Properties predicted by machine learning for materials that may not exist (not first-principles results)

Formula & Method & Conduction offset (film less substrate) [eV] \\
\hline
Fm-3m PbSe(100) on Pmn21 Ag3PS4(100) & ML-r2SCAN+rVV10 with HSE06 band edges & -0.85 \\
NaCl(100) (Fm-3m) on a Ga2Te5(100) (I4/m) substrate & ML-r2SCAN+rVV10 with HSE06 band edges & 3.60 \\
SrS(100) (Fm-3m) on a SnTe(100) (Fm-3m) substrate, fit 4 & ML-r2SCAN+rVV10 with HSE06 band edges & 1.13 \\
AgYTe2(100) (P-421m) on a RbI(100) (Fm-3m) substrate & ML-r2SCAN+rVV10 with HSE06 band edges & -2.89 \\
Sr3Sn2O7(100) (Cmcm) on a CoAl2O4(100) (Fd-3m) substrate & ML-r2SCAN+rVV10 with HSE06 band edges & -1.52 \\
SrF2(110) (Fm-3m) on a BiSe2(100) (C2/m) substrate & ML-r2SCAN+rVV10 with HSE06 band edges & 3.94 \\
CaCd2Sb2(10-11) (P-3m1) on a CaSO4(001) (Cmcm) substrate & ML-r2SCAN+rVV10 with HSE06 band edges & -2.82 \\
As2Te3(100) (C2/m) on a SrSe(100) (Fm-3m) substrate & ML-r2SCAN+rVV10 with HSE06 band edges & -1.98 \\
C(111) (Fd-3m) on a CuGaS2(110) (I-42d) substrate & ML-r2SCAN+rVV10 with HSE06 band edges & 2.88 \\
HfPdSn(110) (F-43m) on a BaSnO3(100) (Pm-3m) substrate & ML-r2SCAN+rVV10 with HSE06 band edges & 0.95 \\
Immm K2PtS2(001) on Pn-3m Cu2O(110) & ML-r2SCAN+rVV10 with HSE06 band edges & 0.03 \\
P-3m1 MgBr2(0001) on Fm-3m Cs2PbCl6(100) & ML-r2SCAN+rVV10 with HSE06 band edges & 2.04 \\
SrCO3(100) (Pnma) on a SrN2O6(111) (Pa-3) substrate & ML-r2SCAN+rVV10 with HSE06 band edges & 2.43 \\
P212121 BaGeO3(001) on P21/m TiS3(001) & ML-r2SCAN+rVV10 with HSE06 band edges & 3.41 \\
I41/a BaWO4(001) on Fd-3m Co3O4(100) & ML-r2SCAN+rVV10 with HSE06 band edges & 1.40 \\
MgSe2(110) (Pa-3) on a SrMg2As2(0001) (P-3m1) substrate & ML-r2SCAN+rVV10 with HSE06 band edges & -0.10 \\